Estimates for ideal, clean interfaces

Formula & Functional & Remark & Result \\
\hline
Fm-3m ZrN(100) on Pnma PdGe(101) & ML-estimated r2SCAN+rVV10 & - & ideal work of separation (W_sep) 2 J/m2 \\
orthorhombic Pd₃S(110) on top of cubic PdCu₃(110) & ML-estimated r2SCAN+rVV10 & - & ideal work of separation (W_sep) 3.3 J/m2 \\
La(001)/Mo-terminated Mo₂B(001) (CuAl2 structure) interface & ML-estimated r2SCAN+rVV10 & this method has passed no lab check, and failed one on pairs that react & separation work 2.9 J/m2 \\
cubic YPt₃(100) on top of monoclinic Ba₂ZnO₃(001) & ML-estimated r2SCAN+rVV10 & this method failed a lab check: work of separation & ideal work of separation (W_sep) 1.4 J/m2 \\
TiAl(101)/TaN-terminated TaN(101̄1) (tungsten carbide structure) interface & ML-estimated r2SCAN+rVV10 & this method has passed no lab check, and failed one on pairs that react & separation work 3.8 J/m2 \\
Ir(111) on Zr-ended SrZrO3(010) (orthorhombic perovskite structure) & ML-estimated r2SCAN+rVV10 & this method failed a lab check: a work of adhesion's change between two substrates & separation work 1.6 J/m2 \\
tetragonal TiAl₃(001) on top of orthorhombic BaPd(010) & ML-estimated r2SCAN+rVV10 & - & ideal work of separation (W_sep) 1.3 J/m2 \\
cubic KMgF₃(100) on top of hexagonal CuScO₂(112̄0) & ML-estimated r2SCAN+rVV10 & - & ideal work of separation (W_sep) 1.1 J/m2 \\
hexagonal Be(101̄0) on top of SiC(100) [F4̄3m] & ML-estimated r2SCAN+rVV10 & this method failed a lab check: work of separation & ideal work of separation (W_sep) 4.4 J/m2 \\
cubic LiTl(110) on top of tetragonal TaNi₂(001) & ML-estimated r2SCAN+rVV10 & - & ideal work of separation (W_sep) 2.6 J/m2 \\
cubic Mo₃Al₂C(100) on top of cubic Mo(100) & ML-estimated r2SCAN+rVV10 & - & ideal work of separation (W_sep) 5.9 J/m2 \\
hexagonal YB₂(101̄1) on top of cubic NdSb(100) & ML-estimated r2SCAN+rVV10 & - & ideal work of separation (W_sep) 1.4 J/m2 \\
tetragonal In(101) on top of tetragonal NbRu(101) & ML-estimated r2SCAN+rVV10 & - & ideal work of separation (W_sep) 2.8 J/m2 \\
Pm-3m ScPd3(110) on Pm-3m CoAl(110) & ML-estimated r2SCAN+rVV10 & - & ideal work of separation (W_sep) 4 J/m2 \\
cubic Ag(100) on top of cubic CdS(100) & ML-estimated r2SCAN+rVV10 & this method failed a lab check: work of separation & ideal work of separation (W_sep) 1 J/m2 \\
Pm-3m NdCd(110) on Fm-3m Au(100) & ML-estimated r2SCAN+rVV10 & - & ideal work of separation (W_sep) 2.9 J/m2 \\
hexagonal GaS(0001) on top of tetragonal HgI₂(001) & ML-estimated r2SCAN+rVV10 & - & ideal work of separation (W_sep) 0.2 J/m2 \\
cubic KF(100) on top of trigonal Mg₄Nb₂O₉(0001) & ML-estimated r2SCAN+rVV10 & - & ideal work of separation (W_sep) 0.9 J/m2 \\
Al₃Sc(111)/Mo-terminated MoB₂(0001) (rhombohedral MoB₂ structure) interface & ML-estimated r2SCAN+rVV10 & this method has passed no lab check, and failed one on pairs that react & separation work 3.9 J/m2 \\
tetragonal Zr₃Si(100) on top of tetragonal ZnGeP₂(100) & ML-estimated r2SCAN+rVV10 & this method failed a lab check: work of separation & ideal work of separation (W_sep) 3.4 J/m2 \\
tetragonal TiAlN₂(001) [rock salt (100)] on top of cubic KI(110) & ML-estimated r2SCAN+rVV10 & this method failed a lab check: work of separation & ideal work of separation (W_sep) 0.4 J/m2 \\
Fm-3m Al(100) on Fm-3m Yb(100) & ML-estimated r2SCAN+rVV10 & - & ideal work of separation (W_sep) 2 J/m2 \\
orthorhombic Hf₃AlN(001) on top of cubic Fe(110) & ML-estimated r2SCAN+rVV10 & - & ideal work of separation (W_sep) 3.9 J/m2 \\
cubic Ag(100) on top of tetragonal Pt₂Si(101) & ML-estimated r2SCAN+rVV10 & - & ideal work of separation (W_sep) 2.3 J/m2 \\